Estimated by a model fitted to DFT

Within surrogate r2SCAN+rVV10, a film of Pm-3n V3Sn (100) on Pca2_1 HfO2 (100) (remark: this method failed a lab check: work of separation) is found to have a work of separation of 2.39 J/m².
I41/amd YSi2(101) on Pnma Ru2Si(001) was studied in surrogate r2SCAN+rVV10, where its work of separation equals 3.49 J/m².
Pm-3m ZrIr3(100) on Pnma Ru4Si3(001) was studied in surrogate r2SCAN+rVV10, where its work of separation equals 4.65 J/m².
Within surrogate r2SCAN+rVV10, a film of Pbcn FeAl3Si2 (001) on P4/mmm SrNb4O6 (001) is found to have a work of separation of 2.05 J/m².
a film of I-42m Cu2HgGeS4 (110) on F-43m GaP (110) was studied in surrogate r2SCAN+rVV10, where its work of separation equals 0.92 J/m².
Be (0001) in contact with NiSi (111) was studied in surrogate r2SCAN+rVV10 (remark: this method has passed no lab check, and failed one on pairs that react), where its work of separation equals 2.84 J/m².
Within surrogate r2SCAN+rVV10, a film of R-3m Sb (0001) on P-3m1 Ba3MgNb2O9 (0001) (remark: this method failed a lab check: work of separation) is found to have a work of separation of 0.42 J/m².
Cmcm ZrSi(010) on Fm-3m Al(111) was studied in surrogate r2SCAN+rVV10, where its work of separation equals 2.14 J/m².
Within surrogate r2SCAN+rVV10, a film of P6_3/mmc NiSb (10-10) on I-42d CuAlS2 (103) (remark: this method failed a lab check: work of separation) is found to have a work of separation of 0.7 J/m².
Cu (001) in contact with Ca-terminated CaSnO3 (010) was studied in surrogate r2SCAN+rVV10 (remark: this method failed a lab check: a work of adhesion's change between two substrates), where its work of separation equals 1.11 J/m².
Within surrogate r2SCAN+rVV10, a film of P4_2/mnm IrO2 (100) on Pmmn Cu3Al (100) is found to have a work of separation of 3.26 J/m².
Within surrogate r2SCAN+rVV10, a film of I4/mcm CoSn2 (100) on Fm-3m Rh (111) is found to have a work of separation of 2.82 J/m².
Within surrogate r2SCAN+rVV10, a film of C2/m Ca3V2O8 (100) on Cmc2_1 Y3GaO6 (110) is found to have a work of separation of 1.61 J/m².
Within surrogate r2SCAN+rVV10, a film of Pm-3m RbGeI3 (100) on Fd-3m Co3O4 (100) is found to have a work of separation of 1.14 J/m².
P6/mmm LaZn5(11-21) on R-3c GaBO3(10-11) was studied in surrogate r2SCAN+rVV10 (remark: this method failed a lab check: work of separation), where its work of separation equals 1.59 J/m².
a film of P4/mbm Mo3B2 (201) on R-3m RbErS2 (10-14) was studied in surrogate r2SCAN+rVV10 (remark: this method failed a lab check: work of separation), where its work of separation equals 1.29 J/m².
Within surrogate r2SCAN+rVV10, a film of Pnma Cs2S (100) on P2/c YTaO4 (001) is found to have a work of separation of 0.4 J/m².
Within surrogate r2SCAN+rVV10, a film of Pnma Cr3C2 (001) on P-4m2 CdZnTe2 (001) [zincblende (100)] (remark: this method failed a lab check: work of separation) is found to have a work of separation of 1.73 J/m².
Ni (001) in contact with ZnTiO3 (10−14) was studied in surrogate r2SCAN+rVV10 (remark: this method failed a lab check: a work of adhesion's change between two substrates), where its work of separation equals 1.81 J/m².
Within surrogate r2SCAN+rVV10, Fm-3m PbTe(110) on P42/nmc ZrO2(100) is found to have a work of separation of 0.64 J/m².
Within surrogate r2SCAN+rVV10, P21/m PbTi3O7(001) on P63/mmc CuScO2(10-10) is found to have a work of separation of 0.96 J/m².
Within surrogate r2SCAN+rVV10, a film of P4/nmm PbClF (001) on Fm-3m HgF2 (100) is found to have a work of separation of 0.83 J/m².
I4/mcm SrS2(100) on P-3m1 La2O2Se(01-11) was studied in surrogate r2SCAN+rVV10, where its work of separation equals 0.76 J/m².
a film of Pbam Ti9Se2 (010) on P-3m1 Ag2F (01-11) was studied in surrogate r2SCAN+rVV10, where its work of separation equals 2.45 J/m².
Within surrogate r2SCAN+rVV10, a film of Fd-3m SrPd2 (110) on Cmcm Hf3AlN (001) is found to have a work of separation of 3.08 J/m².
Within surrogate r2SCAN+rVV10, a film of Pnma Mg2SiO4 (101) on P6_3/mmc K3Bi (0001) is found to have a work of separation of 1.38 J/m².
a film of R-3m CuInO2 (01-12) on F-43m CdSe (110) was studied in surrogate r2SCAN+rVV10, where its work of separation equals 0.94 J/m².
a film of P6_3/mmc AlTi4N3 (0001) on Fm-3m SrTe (100) was studied in surrogate r2SCAN+rVV10 (remark: this method failed a lab check: work of separation), where its work of separation equals 1.29 J/m².
a film of Pm-3m CuAu3 (100) on Fm-3m KH (100) was studied in surrogate r2SCAN+rVV10 (remark: this method failed a lab check: work of separation), where its work of separation equals 1.15 J/m².
P21/c Co2Al9(001) on I4/mmm BaO2(001) was studied in surrogate r2SCAN+rVV10 (remark: this method failed a lab check: work of separation), where its work of separation equals 4.33 J/m².
a film of Pm-3n Mo3Ge (100) on I4_1/a HfGeO4 (001) was studied in surrogate r2SCAN+rVV10 (remark: this method failed a lab check: work of separation), where its work of separation equals 1.84 J/m².
a film of Pm-3m Ca3SnO (100) on F-43m Li2AgSb (110) was studied in surrogate r2SCAN+rVV10, where its work of separation equals 0.75 J/m².